These calculated values have been blurred a little, so none is exact.

With approximate PBE0, the binding energy Eb for Ga_Al⁰ + H_i⁺¹ → (Ga_Al-H_i)⁺¹ (energy released on pairing) for a H interstitial neighboring substitutional Ga on the Al site in theta-alumina is 0.05 eV.
Q: What is the approximate HSE06+SOC ΦBn shift for Sn replacing Si at site 1, coordinated by 4 Ti and 3 Ge, in the amorphous layer of an a-Ti0.62(Si,Ge)0.38/Si0.5Ge0.5 contact (sample 3)? A: -0.1 eV.
The approximate r2SCAN (VASP, relaxed, cutoff ev: 400) prediction for the impurity segregation energy from the bulk of the Si-site C impurity in the amorphous overlayer of Ti0.50(Si,Ge)0.50/Si0.5Ge0.5 contact sample #12 (site #6, neighbors Ti ×4, Ge ×1, Si ×1) is about -0.94 eV.
In this work, the metastable transition level ε(-1/-2) measured from the VBM for an O self-interstitial neighboring substitutional Al on the La site in hexagonal lanthanum oxide (P-3m1, #164) at the approximate r²SCAN level is 1.1 eV.
